1. amorphous Te0.78Ge0.22: ML-r²SCAN+D3 (remark: a learned potential made the glass) estimated band gap E_g excluding band-tail states 0.92 eV
2. amorphous Si42Al35Ta23 oxide: ML-DFT-r2SCAN (remark: a learned potential made the glass) estimated band gap including tail states 3.78 eV
3. amorphous Si82Ti13Al5 oxide: ML-DFT-HSE06 (remark: a learned potential made the glass) estimated band gap including tail states 4.99 eV
4. amorphous silicon yttrium oxynitride (Y/(Si+Y) = 0.03, N/(N+O) = 0.36): ML-DFT-r2SCAN (remark: a learned potential made the glass) estimated band gap including tail states 3.54 eV
5. amorphous S0.39Ge0.24As0.2Ga0.17: ML-DFT-HSE06 (remark: a learned potential made the glass) estimated band gap E_g excluding band-tail states 2.03 eV
6. melt-quenched amorphous (SiO2)0.958(La2O3)0.042: ML-DFT-r2SCAN (remark: a learned potential made the glass) estimated band gap including tail states 4.81 eV
7. amorphous Ga14As15Te71: ML-DFT-HSE06 (remark: a learned potential made the glass) estimated band gap E_g excluding band-tail states 1.27 eV
8. amorphous Ta46S30Sc24 oxide: ML-DFT-r2SCAN (remark: a learned potential made the glass) estimated band gap including tail states 3.70 eV